Estimated by a model fitted to DFT

Formula & Theory & Remark & Work of separation [J/m²] \\
\hline
hexagonal SrAg$_{5}$(0001)/trigonal GaAsO$_{4}$(0001) & ML-predicted r2SCAN+rVV10 & this method failed a lab check: work of separation & 2.07 \\
bcc Mo(110)/tetragonal YB$_{4}$(001) & ML-predicted r2SCAN+rVV10 & - & 3.64 \\
P4/mmm FeNi(100) on I-42d AgAlSe2(103) & ML-predicted r2SCAN+rVV10 & this method failed a lab check: work of separation & 1.98 \\
antiperovskite Ti$_{3}$AlN(100)/tetragonal SrO$_{2}$(001) & ML-predicted r2SCAN+rVV10 & this method failed a lab check: work of separation & 6.45 \\